Estimates, from a fitted model

# ML-estimated fundamental gap [electron volts]; ML-estimated Debye θ [K]
GaOBr is 4.3 230
Ca2BiMoO6 is 2.6 339
Bi2I2O11Zn is 2.9 287
Hf0.16Zr0.84Se2 is 1.0 215
CuKSnTe3 is 0.56 156
HfTe0.4S1.6 is 1.1 215
Li0.9K0.1F is 12.3 616
TbPdSb (F-43m) is 0.22 263
trigonal O0.1Se0.9 (No. 154) is 2.0 153
K7Sr2O11 is 3.4 303
Ag18As3BeCl5Se15 is 1.6 142
Ga2HgSe0.8O3.2 is 2.3 268
Na2Rb2SnTe4 is 1.5 126
K2Mg2O1.5S1.5 is 4.0 404
K2N16TiTl2Zr9 is 1.9 427
Be3S4Tl2 is 2.6 259